## NaInSe2 (10-14) [R-3m]/CdSe (110) [F-43m] stack
ML-r2SCAN+rVV10 results
remark: this method failed a lab check
W_sep: 0.5 J/m^2

## GeO (P63mc)
ML-DFT-r2SCAN results
low-frequency dielectric constant: 8

## Zr3Cu4Si4 (Immm), Cu and Si on each other's sites, charge: 0
ML-DFT-r2SCAN results
E_f (close antisite pair): 1.2 eV

## Pnnm InS(100) on Ama2 Sr2SnS4(100), fit 2
ML-r2SCAN+rVV10 with HSE06 band edges results
band offset VBM(InS) − VBM(Sr2SnS4): -0.5 eV

## triclinic C17H17BrO3 (P-1)
ML-r2SCAN+rVV10 results
incompressibility: 12 GPa

## P-3m1 HfTe2(0001) on P31c Si3N4(10-10)
ML-r2SCAN+rVV10 results
remark: this method failed a lab check
W_sep: 0.5 J/m^2

## Al2Mo4O9 (P321), (10-10) surface
ML-r2SCAN+U results
ionization potential: 5.0 eV

## HfSe2 monolayer contacted by CoSi2 (111)
ML-r2SCAN+rVV10 with HSE06 band edges results
remark: this method failed a lab check
Schottky barrier height for electrons: 0.3 eV

## rhombohedral Bi2Te2Se (R-3m), Sb_{Te} center
ML-DFT-HSE06 results
remark: further charges may be stable
acceptor ionization energy (−/0): 0.0 eV

## orthorhombic RaGeO3 (P212121), O_{i} center, at the defect's most favorable μ limit
ML-r2SCAN with HSE06 band edges results
remark: further charges may be stable
formation energy for EF in the middle of the band gap: 2.2 eV

## Ag2HgSiS4 (I-4), Si vacancy, in the growth that favours it most
ML-r2SCAN with HSE06 band edges results
remark: further charges may be stable
formation energy for EF in the middle of the band gap: 1.9 eV

## monoclinic PdRe2O8 (C2/m)
ML-DFT-r2SCAN results
predicted bandgap: 1.7 eV

## WSi2N4 monolayer contacted by TiN (110)
ML-r2SCAN+rVV10 results
unrelaxed work of separation W_sep: 0.7 J/m^2

## monoclinic Zn3TeO6 (C2), single Zn ↔ Te site swap, charge: 0
ML-DFT-r2SCAN results
E_f (close antisite pair): 3.9 eV

## La11Y5O24 (C2), (11-1) surface
ML-DFT-r2SCAN results
ionization potential: 4.8 eV

## amorphous Ge35Se55Te10
ML-r2SCAN+rVV10 results
remark: a learned potential made the glass
dens.: 4.4 g/cm3

## SrS2 (001) [I4/mcm]/TiO2 (100) [P42/mnm], fit 2
ML-r2SCAN+rVV10 with HSE06 band edges results
band offset VBM(SrS2) − VBM(TiO2): 2.3 eV

## trigonal La3Sb2S (P-3m1)
ML-DFT-PBEsol results
shear modulus G: 35 GPa

## GaAs1−xSbx (x = 0.875)/AlxGa1−xSb (x = 0.75), strained to InP (001)
ML-HSE06 with spin–orbit coupling results
remark: this method failed a lab check
band offset CBM(Al0.75Ga0.25Sb) − CBM(GaAs0.125Sb0.875): 0.1 eV

## orthorhombic LaTi2ZnGa3O11 (Pnma)
ML-DFT-r2SCAN results
predicted bandgap: 3.3 eV

## Au (001) on Ta2C (0001) (anti-CdI2 structure)
ML-r2SCAN+rVV10 results
remark: this method failed a lab check
W_sep: 4.3 J/m^2

## tetragonal Sr3Sb2O (I41/amd)
ML-G0W0 with spin-orbit coupling results
predicted bandgap: 1.1 eV

## LaB6 (111) [Pm-3m]/SmSI (0001) [R-3m] stack
ML-r2SCAN+rVV10 results
remark: this method failed a lab check
W_sep: 0.2 J/m^2

## 64SiO2-36TiO2 glass (mol%)
ML-DFT-r2SCAN results
remark: a learned potential made the glass
formation energy per atom (ΔEf): -2.9 eV atom⁻¹